Machine-learning estimates for possibly hypothetical materials.

ML-r2SCAN+rVV10 gives the (010) face of zinc magnesium selenide ZnMgSe₂ in Cm (from the bulk band edges) an ionisation energy of 6.2 eV. ML-r²SCAN predicts that the (101) surface of Nb2Ir2InCu in I-42d (from the bulk band edges) has an ionisation energy of 4.5 eV. ML-HSE06 predicts that the (101) face of C₂₀H₂₄N₂O₁₄Na₂ in P1̄ (from the bulk band edges) has an ionisation energy of 6.7 eV. ML-r²SCAN predicts that the (110) face of calcium selenide CaSe in Fm3̄m (from the bulk band edges) has an ionisation energy of 5.0 eV. ML-HSE06 gives the (001) surface of C4H12AuN in P4/nmm (from the bulk band edges) an ionisation energy of 5.5 eV. ML-r²SCAN gives the (101) face of holmium vanadium oxide HoVO₄ in I4₁/amd (from the bulk band edges) (remark: 4f levels left out) an ionisation energy of 6.1 eV. ML-r²SCAN gives the (010) face of Nd₂Ge₂O₇ in Pnma (from the bulk band edges) (remark: 4f levels left out) an ionisation energy of 5.6 eV. ML-HSE06 gives the (01-11) surface of Tl2SiF6 in P-3m1 (from the bulk band edges) an ionisation energy of 8.4 eV. ML-HSE06 gives the (10-1) surface of Sr2VSbO6 in P21/c (from the bulk band edges) an ionisation energy of 5.6 eV. ML-r²SCAN gives the (101̄4) face of lead bismuth selenide Pb₄Bi₂Se₇ in R3̄m (from the bulk band edges) an ionisation energy of 4.6 eV. ML-HSE06 predicts that the (010) face of Ag₂HgSiS₄ in Pc (from the bulk band edges) has an ionisation energy of 6.5 eV. ML-HSE06 gives the (101̄0) face of calcium magnesium lead sulfide Ca₉Mg₂PbS₁₂ in P6̄2c (from the bulk band edges) an ionisation energy of 5.0 eV. ML-HSE06 gives the (010) face of V(AsO₄)F in P2/c (from the bulk band edges) an ionisation energy of 8.9 eV. ML-HSE06 predicts that the (111̄) face of RbKAgO(NO₃) in P1̄ (from the bulk band edges) has an ionisation energy of 4.6 eV. ML-HSE06 predicts that the (110) face of In₂GeTe in I4̄2d (from the bulk band edges) has an ionisation energy of 5.0 eV. ML-r²SCAN predicts that the (010) surface of Li2AgF4 in C2/c (from the bulk band edges) has an ionisation energy of 7.0 eV. ML-r²SCAN gives the (10-12) surface of KCdCu2(YO3)2F in P-31c (from the bulk band edges) an ionisation energy of 4.6 eV. ML-HSE06 predicts that the (0001) face of scandium oxide Sc₂O₃ in R3̄c (from the bulk band edges) has an ionisation energy of 5.6 eV. ML-HSE06 predicts that the (100) face of BiAsTe₃ in P2₁/m (from the bulk band edges) has an ionisation energy of 5.3 eV. ML-r²SCAN gives the (110) surface of Na2UHfN4 in P2/m (from the bulk band edges) an ionisation energy of 3.6 eV. ML-r²SCAN predicts that the (001) face of KAsBrF₃ in P1̄ (from the bulk band edges) has an ionisation energy of 6.9 eV. ML-r²SCAN gives the (100) face of palladium sulfide PdS₂ in Fd3̄m (from the bulk band edges) an ionisation energy of 6.0 eV. ML-HSE06 predicts that the (101) face of RbNa₂AsS₄ in I4̄2m (from the bulk band edges) has an ionisation energy of 5.1 eV. ML-r²SCAN gives the (210) surface of SrO in Fm-3m (from the bulk band edges) an ionisation energy of 3.9 eV.